Machine-learning estimates, not calculations

With surrogate HSE06, we obtain for the carbon-germanium pair (C(O)–Ge(Ga)) in monoclinic Ga2O3 (remark: shallow levels aren't counted) a charge-state transition level (+5/+1) referenced to the VBM of 1.95 eV. With ML-predicted HSE06, we obtain for the gallium-phosphorus pair (Ga(C)–P(Si)) in 4H-SiC (P63mc, No. 186) (remark: shallow levels aren't counted) a charge-state transition level (+1/0) referenced to the VBM of 0.72 eV. Calculations on the copper-zinc pair (Cu(Y)–Zn(Y)) in bixbyite Y2O3 with ML-estimated HSE06 (remark: shallow levels aren't counted) yield a charge-state transition level (-1/-2) referenced to the VBM of 1.9 eV. With ML-predicted HSE06, we obtain for the chlorine-cobalt pair (Cl(O)–Co(i)) in alpha-Al2O3 (R-3c, No. 167) (remark: shallow levels aren't counted) a charge-state transition level (+3/+2) referenced to the VBM of 2.86 eV. With surrogate HSE06, we obtain for the gallium-molybdenum pair (Ga(B)–Mo(B)) in cubic BAs (remark: shallow levels aren't counted) a charge-state transition level (+2/+1) referenced to the VBM of 0.51 eV. Calculations on Ba on Hf's site next to Cd on Hf's site in monoclinic HfO2 (P21/c) with ML-HSE06 (remark: shallow levels aren't counted) yield a charge-state transition level (-1/-2) referenced to the VBM of 1.16 eV. Calculations on Y on Ti's site next to interstitial Cu in rutile TiO2 (P42/mnm) with ML-predicted HSE06 (remark: shallow levels aren't counted) yield a charge-state transition level (+3/+2) referenced to the VBM of 0.22 eV. With estimated HSE06, we obtain for the bromine-rhenium pair (Br(O)–Re(Si)) in alpha-quartz SiO2 (P3221, No. 154) (remark: shallow levels aren't counted) a charge-state transition level (+2/+1) referenced to the VBM of 2.93 eV. With ML-predicted HSE06, we obtain for the beryllium-gallium pair (Be(In)–Ga(In)) in bixbyite In2O3 (Ia-3, No. 206) (remark: shallow levels aren't counted) an acceptor ionization energy (0/-1) of 1.27 eV. With ML-estimated HSE06, we obtain for the lutetium-phosphorus pair (Lu(Mo)–P(S)) in 2H-MoS2 (P63/mmc, No. 194) (remark: shallow levels aren't counted) an acceptor ionization energy (0/-1) of 0.26 eV.